compound & symmetry & case & functional & remark & result \\
\hline
Ge$_{0.25}$Si$_{0.75}$/Al$_{0.25}$Ga$_{0.75}$As$_{0.375}$P$_{0.625}$ heterostructure on a (110) Ge substrate & - & - & ML-HSE06 with spin–orbit coupling & this method failed a lab check & hole barrier from the first layer into the second 0.40 eV \\
GdB$_2$/diamond(110) Schottky junction & - & - & ML-DFT-r2SCAN & - & interface energy 3.80 J/m² \\
(010)-oriented orthorhombic PdSb$_2$Zn surface & Cmcm & - & ML-r2SCAN+rVV10 & - & work function 4.63 eV \\
AgAuF$_4$(100) (I4/mcm) covered by BiVO$_4$(010) (Pbcn) & - & - & ML-r2SCAN+rVV10 & this method failed a lab check & work of separation 0.73 J/m² \\
Zr$_2$Co$_9$Te$_{30}$Pd$_5$ & #160 & - & ML-r2SCAN+rVV10 & - & estimated band gap 0.00 eV \\
Na2SbAsF12 & C2/c & O on F's site, in the growth that favours it most & ML-r2SCAN with HSE06 band edges & further charges may be stable & formation energy with Fermi level in mid gap 1.98 eV \\
NiBe$_8$Mg$_7$O$_{16}$ & #2 & - & ML-HSEsol & - & electronic permittivity 3.01 \\
Y6Fe2Cu & Immm & - & ML-DFT-r2SCAN & - & plasma frequency 1.57 eV \\